Estimates for ideal, clean interfaces

Task: estimate the ML-r²SCAN+rVV10 result for NiGe(101)/rhombohedral GeTe(112̄0) (remark: this method failed a lab check: work of separation).
Answer: work of separation W_sep 1.43 J m-2

Q: What does ML-r²SCAN+rVV10 give for Mg₃Sb₂(011̄1)/KNdTe₂(101̄1)?
A: The work of separation W_sep is 0.68 J m-2.